Task: estimate the ML-r2SCAN with HSE06's shift result for melt-quenched amorphous Al₂O₃-ZrO₂-WO₃-Ta₂O₅ (26.3 mol% Al₂O₃, 26.3 mol% WO₃ and 5.3 mol% Ta₂O₅, balance ZrO₂) (remark: a learned potential made the glass; this method failed a lab check).
Answer: estimated optical band gap (Tauc) 4.3 eV

Task: estimate the ML-r2SCAN with HSE06's shift result for melt-quenched amorphous Ge₅₁Se₂₁Te₂₀Sb₈ (remark: a learned potential made the glass; this method failed a lab check).
Answer: estimated optical band gap (Tauc) 0.4 eV

Task: estimate the ML-r2SCAN with HSE06's shift result for amorphous Y67Sr33 oxide (remark: a learned potential made the glass; this method failed a lab check).
Answer: estimated optical band gap (Tauc) 4.7 eV

Q: What does ML-r2SCAN with HSE06's shift give for melt-quenched amorphous Ga₂O₃/Ta₂O₅-doped SiO₂ (21.7 mol% Ga₂O₃ and 2.5 mol% Ta₂O₅) (remark: a learned potential made the glass; this method failed a lab check)?
A: The estimated optical band gap (Tauc) is 5.0 eV.

Q: What does ML-r2SCAN with HSE06's shift give for melt-quenched amorphous La₂O₃-TiO₂ (46.2 mol% TiO₂, balance La₂O₃) (remark: a learned potential made the glass; this method failed a lab check)?
A: The estimated optical band gap (Tauc) is 4.7 eV.

Task: estimate the ML-r2SCAN with HSE06's shift result for melt-quenched amorphous BaO-SiO₂ (47 mol% SiO₂, balance BaO) (remark: a learned potential made the glass; this method failed a lab check).
Answer: estimated optical band gap (Tauc) 5.6 eV

Q: What does ML-r2SCAN with HSE06's shift give for melt-quenched amorphous Hf₀.₅Al₀.₂₈Sr₀.₂₂O₀.₇₄N₀.₆ (remark: a learned potential made the glass; this method failed a lab check)?
A: The estimated optical band gap (Tauc) is 3.6 eV.

Task: estimate the ML-r2SCAN with HSE06's shift result for melt-quenched amorphous Zr₀.₇₅Nb₀.₂₅O₁.₃₉N₀.₄₉ (remark: a learned potential made the glass; this method failed a lab check).
Answer: estimated optical band gap (Tauc) 3.3 eV

Task: estimate the ML-r2SCAN with HSE06's shift result for melt-quenched amorphous Se₇₅Sb₁₄Ge₆Te₅ (remark: a learned potential made the glass; this method failed a lab check).
Answer: estimated optical band gap (Tauc) 1.3 eV

Q: What does ML-r2SCAN with HSE06's shift give for melt-quenched amorphous Nb₂O₅-ZrO₂-TiO₂ (37 mol% Nb₂O₅ and 17.8 mol% TiO₂, balance ZrO₂) (remark: a learned potential made the glass; this method failed a lab check)?
A: The estimated optical band gap (Tauc) is 4.2 eV.

Q: What does ML-r2SCAN with HSE06's shift give for melt-quenched amorphous MgO-Y₂O₃-ZnO (18.3 mol% Y₂O₃ and 15.4 mol% ZnO, balance MgO) (remark: a learned potential made the glass; this method failed a lab check)?
A: The estimated optical band gap (Tauc) is 4.3 eV.

Task: estimate the ML-r2SCAN with HSE06's shift result for melt-quenched amorphous HfO₂/In₂O₃-doped MgO (18 mol% HfO₂ and 5.8 mol% In₂O₃) (remark: a learned potential made the glass; this method failed a lab check).
Answer: estimated optical band gap (Tauc) 4.2 eV

Task: estimate the ML-r2SCAN with HSE06's shift result for melt-quenched amorphous Ta₂O₅-MgO-Al₂O₃ (43 mol% Ta₂O₅ and 5.2 mol% Al₂O₃, balance MgO) (remark: a learned potential made the glass; this method failed a lab check).
Answer: estimated optical band gap (Tauc) 4.9 eV

Task: estimate the ML-r2SCAN with HSE06's shift result for amorphous La88Al9Hf3 oxide (remark: a learned potential made the glass; this method failed a lab check).
Answer: estimated optical band gap (Tauc) 5.0 eV

Task: estimate the ML-r2SCAN with HSE06's shift result for melt-quenched amorphous ZrO₂-MgO-La₂O₃ (21.9 mol% MgO and 4.2 mol% La₂O₃, balance ZrO₂) (remark: a learned potential made the glass; this method failed a lab check).
Answer: estimated optical band gap (Tauc) 5.2 eV

Q: What does ML-r2SCAN with HSE06's shift give for amorphous Ag22As4Se74 (remark: a learned potential made the glass; this method failed a lab check)?
A: The estimated optical band gap (Tauc) is 0.8 eV.